Learned estimates of DFT results for real and hypothetical materials.

Within ML-r2SCAN+rVV10, a neutral Ag vacancy in LiAgIn2S4 (I-4) (Ag-rich) is found to have a formation energy of 1.4 eV.
Within ML-r2SCAN+rVV10, aluminum lanthanum tantalum oxide glass (La/(Al+La+Ta) = 0.45, Ta/(Al+La+Ta) = 0.08) (remark: a learned potential made the glass) is found to have a formation energy of -3.5 eV/atom.
a film of C15 PrMg$_2$(110) on hexagonal MoTe$_2$(0001) was studied in ML-r2SCAN+rVV10 (remark: this method failed a lab check), where its work of separation equals 0.9 J/m².
Within ML-r2SCAN+U+rVV10, Hf3Si2Sn5Ge5O30 (P-1) is found to have a formation energy of -2.5 eV/atom.
Within ML-r2SCAN+rVV10, Ge$_2$Na$_2$Se$_5$ (P4$_2$nm) (temperature: 300 K) is found to have an isotopically pure lattice thermal conductivity of 0.4 W/(m K).
Within ML-r2SCAN, Te-Ge-P glass (27 at.% Ge and 7 at.% P, balance Te) (remark: a learned potential made the glass) is found to have a static dielectric constant of 27.
Within ML-r2SCAN on a learned potential's paths, migration of the Cr vacancy in Cr$_3$NRh (Pm$\bar{3}$m) (path: the easiest) is found to have a migration barrier of 1.4 eV.
Eu and Zr on each other's sites in Eu5Zr3Te12 (P-62m) (charge: 0) was studied in ML-r2SCAN, where its energy to exchange two nearby atoms equals 1.4 eV.
largely disordered AlHf deposited on SiO$_2$ was studied in ML-r2SCAN (remark: a learned potential made the glass), where its unrelaxed work of separation equals 2.4 J/m².
Within ML-r2SCAN with HSE06's shift, amorphous Al73Si27 oxynitride with 48% N (remark: a learned potential made the glass; this method failed a lab check) is found to have a predicted Tauc gap of 4.7 eV.
Within ML-G0W0 with spin-orbit coupling, HgMn$_2$S$_3$ (Imm2) is found to have a predicted band gap of 2.0 eV.
Within ML-r2SCAN, a neutral Hf vacancy defect (Vac$_\text{Hf}$) in Cs$_{29}$Hf$_{12}$ (C2/m) (Hf-rich limit) is found to have a formation energy of 0.5 eV.
Within ML-r2SCAN, AsCaRh (P2$_1$3) is found to have a shear modulus of 17 GPa.
Within ML-r2SCAN, a BaMgSi(100) slab (P4/nmm) is found to have a work function of 2.6 eV.
Hf$_2$MgSc$_2$ (P$\bar{3}$m1) was studied in ML-r2SCAN, where its bulk modulus equals 66 GPa.
Within ML-r2SCAN+rVV10, a Bi$_4$Li$_2$O$_7$(110) slab (C2/c) is found to have an ionization potential of 5.3 eV.
Within ML-r2SCAN+rVV10, Ca$_2$Nb$_6$O$_{19}$Sr$_2$ (P$\bar{4}$) is found to have a predicted band gap of 3.2 eV.
Within ML-r2SCAN+rVV10 with HSE06 band edges, I4/mmm BaO2(001) on Pnnm CaCl2(100) is found to have a valence offset (film less substrate) of 3.1 eV.
CrNbO$_6$Ti (P4$_2$nm) was studied in ML-HSE06, on the structure from r2SCAN+U, where its electronic permittivity equals 5.7.
Within ML-r2SCAN, CoH$_6$NaRa (F$\bar{4}$3m) is found to have a hole mass of 47 m_e.
RbAl6Si2F27 (C2) was studied in ML-r2SCAN, where its hole mass equals 23 m_e.
Within ML-r2SCAN with HSE06 band edges, Ru on O's site in Sr2GeO4 (Fddd) (remark: further charges may be stable) is found to have a transition level above valence band (0/-1) of 3.9 eV.
Within ML-r2SCAN, largely disordered Re$_3$Y deposited on HfO$_2$ (remark: a learned potential made the glass) is found to have a unrelaxed work of separation of 4.0 J/m².
Within ML-r2SCAN+rVV10 with HSE06 band edges, the orthorhombic Mo$_2$C(010)/cubic ZnS(110) interface (remark: this method failed a lab check) is found to have an electron barrier of 1.3 eV.
Within ML-r2SCAN, a LaO$_4$Pd$_3$(210) slab (Pm$\bar{3}$n) is found to have a surface energy of 1.3 J/m2.
Within ML-r2SCAN, largely disordered CaBe deposited on HfO$_2$ (remark: a learned potential made the glass) is found to have a unrelaxed work of separation of 3.2 J/m².
Within ML-r2SCAN+D4, I$_2$NbTe$_2$ (C2/m) is found to have a shear modulus of 11 GPa.
a B$_2$MgO$_8$Si$_2$(1$\bar{1}$0) slab (P$\bar{1}$) (from the bulk band edges) was studied in ML-r2SCAN, where its ionization potential equals 7.4 eV.
1L-GaSe/Td-MoTe$_2$ was studied in ML-r2SCAN+rVV10, where its unrelaxed work of separation equals 0.2 J/m².
Within ML-RPBE, a CdFePt$_2$(001) slab (P2/m) is found to have an adsorption energy of H by RPBE of -0.1 eV.
The (100) surface of Mg4Se3Te (I41/amd) was studied in ML-r2SCAN+rVV10, where its surface energy equals 0.5 J/m2.
Within ML-r2SCAN with hybrid band edges, N$_{0.9}$Hf$_{0.1}$O$_{1.55}$/GaN (remark: a learned potential made the glass; this method failed a lab check) is found to have an electron barrier of 2.5 eV.